Predictions of a model fitted to DFT (not simulated directly).

Q: What does ML-r2SCAN+rVV10 give for Am3UO6Cl3 [P63/m]?
A: The predicted band gap Eg is 0.04 eV.

Task: estimate the ML-r2SCAN+rVV10 with HSE06 band edges result for a tetragonal CoGa3(111) contact on tetragonal BaTiO3(100), coincidence cell 3 (remark: this method failed a lab check).
Answer: n-SBH 0.23 eV